A fitted model's guesses.

A neutral Ca vacancy in Ca3FeN3 [P63/m] (Ca-rich) was studied in ML-r2SCAN meta-GGA, where its E_f (unrelaxed) equals 4.50 eV.
A neutral vacancy on the Sc sublattice in ScYO3 [Pnma, no. 62] (Sc-rich limit) was studied in ML-r2SCAN meta-GGA, where its E_f (unrelaxed) equals 15.7 eV.
A neutral vacancy on the Pd sublattice in Pd3Co5 [C2/c, no. 15] (Pd-rich limit) was studied in ML-r2SCAN meta-GGA, where its E_f (unrelaxed) equals 1.68 eV.
Within ML-r2SCAN meta-GGA, a neutral vacancy on the Ca sublattice in In2Ca2O5 [Ima2, no. 46] (Ca-rich limit) is found to have an E_f (unrelaxed) of 10.0 eV.
Within ML-r2SCAN meta-GGA, a neutral vacancy on the Cd sublattice in Al2CdSiAs4 [I-4, no. 82] (Cd-rich limit) is found to have an E_f (unrelaxed) of 3.27 eV.
Within ML-r2SCAN meta-GGA, a neutral Si vacancy in YTiSi [P4/nmm] (Si-rich) is found to have an E_f (unrelaxed) of 3.57 eV.
Within ML-r2SCAN meta-GGA, a neutral vacancy on the Ga sublattice in Ga4Au3NiY2 [P-4m2, no. 115] (Ga-rich limit) is found to have an E_f (unrelaxed) of 1.49 eV.
Within ML-r2SCAN meta-GGA, a neutral P vacancy in AlPO4 [P1] (P-rich) is found to have an E_f (unrelaxed) of 17.9 eV.
A neutral vacancy on the O sublattice in GaAlZnO4 [R3m, no. 160] (O-rich limit) was studied in ML-r2SCAN meta-GGA, where its E_f (unrelaxed) equals 5.6 eV.
A neutral vacancy on the P sublattice in AgPt4La2P3 [P-4m2, no. 115] (P-rich limit) was studied in ML-r2SCAN meta-GGA, where its E_f (unrelaxed) equals 2.27 eV.
Within ML-r2SCAN meta-GGA, a neutral vacancy on the Hf sublattice in Al4Hf2C5 [R-3m, no. 166] (Hf-rich limit) is found to have an E_f (unrelaxed) of 10.3 eV.
Within ML-r2SCAN meta-GGA, a neutral vacancy on the Ga sublattice in Ga2Y [Fd-3m, no. 227] (Ga-rich limit) is found to have an E_f (unrelaxed) of 1.70 eV.
A neutral vacancy on the Zn sublattice in ZnNi4Fe3 [P4/mmm, no. 123] (Zn-rich limit) was studied in ML-r2SCAN meta-GGA, where its E_f (unrelaxed) equals 2.29 eV.
A neutral vacancy on the O sublattice in Cu3Y3GdI3O12 [P3m1, no. 156] (O-rich limit) was studied in ML-r2SCAN meta-GGA, where its E_f (unrelaxed) equals 2.74 eV.
A neutral vacancy on the In sublattice in In4PtSr [Pmma, no. 51] (In-rich limit) was studied in ML-r2SCAN meta-GGA, where its E_f (unrelaxed) equals 0.98 eV.
Within ML-r2SCAN meta-GGA, a neutral La vacancy in SrLaIn2Ga2 [Pmc21] (La-rich) is found to have an E_f (unrelaxed) of 3.18 eV.
Within ML-r2SCAN meta-GGA, a neutral vacancy on the N sublattice in FeZn2O2N [Cmc21, no. 36] (N-rich limit) is found to have an E_f (unrelaxed) of 2.67 eV.
Within ML-r2SCAN meta-GGA, a neutral vacancy on the Na sublattice in Nb4Na3O12 [P1, no. 1] (Na-rich limit) is found to have an E_f (unrelaxed) of 5.14 eV.
A neutral vacancy on the Fe sublattice in Fe3Si [Immm, no. 71] (Fe-rich limit) was studied in ML-r2SCAN meta-GGA, where its E_f (unrelaxed) equals 1.42 eV.
Within ML-r2SCAN meta-GGA, a neutral vacancy on the Ti sublattice in InTi3 [Pm-3n, no. 223] (Ti-rich limit) is found to have an E_f (unrelaxed) of 2.21 eV.
Within ML-r2SCAN meta-GGA, a neutral vacancy on the vanadium sublattice in V3Nb2Np9Nd6 [P4/mbm, no. 127] (V-rich limit) is found to have an E_f (unrelaxed) of 1.34 eV.
A neutral vacancy on the Ca sublattice in Pt3CaBa2O6 [Fmmm, no. 69] (Ca-rich limit) was studied in ML-r2SCAN meta-GGA, where its E_f (unrelaxed) equals 7.5 eV.
A neutral vacancy on the O sublattice in Pb2UO10As2 [P-1, no. 2] (O-rich limit) was studied in ML-r2SCAN meta-GGA, where its E_f (unrelaxed) equals 2.81 eV.
Within ML-r2SCAN+rVV10, a neutral vacancy on the Te sublattice in Al3GeTe2 [P3m1, no. 156] (Te-rich limit) is found to have an E_f (unrelaxed) of 3.62 eV.
A neutral vacancy on the Al sublattice in AlCa2 [P-62c, no. 190] (Al-rich limit) was studied in ML-r2SCAN meta-GGA, where its E_f (unrelaxed) equals 1.36 eV.
Within ML-r2SCAN+rVV10, a neutral vacancy on the Zr sublattice in Zr3Te2 [I4/mmm, no. 139] (Zr-rich limit) is found to have an E_f (unrelaxed) of 2.72 eV.
Within ML-r2SCAN meta-GGA, a neutral vacancy on the Au sublattice in Au2As3 [P63/mmc, no. 194] (Au-rich limit) is found to have an E_f (unrelaxed) of 0.81 eV.
Within ML-r2SCAN meta-GGA, a neutral vacancy on the N sublattice in Hf6N5 [P3112, no. 151] (N-rich limit) is found to have an E_f (unrelaxed) of 3.69 eV.
Within ML-r2SCAN meta-GGA, a neutral vacancy on the Ca sublattice in Zr2ScCaN4 [Imma, no. 74] (Ca-rich limit) is found to have an E_f (unrelaxed) of 4.21 eV.
Within ML-r2SCAN meta-GGA, a neutral O vacancy in K3Tl2Bi2B3O10 [P-1] (O-rich) is found to have an E_f (unrelaxed) of 4.90 eV.
A neutral vacancy on the Pd sublattice in Pd2Se [Pnnm, no. 58] (Pd-rich limit) was studied in ML-r2SCAN meta-GGA, where its E_f (unrelaxed) equals 0.57 eV.
A neutral vacancy on the Ag sublattice in Sr6P2Ag [Immm, no. 71] (Ag-rich limit) was studied in ML-r2SCAN meta-GGA, where its E_f (unrelaxed) equals 0.89 eV.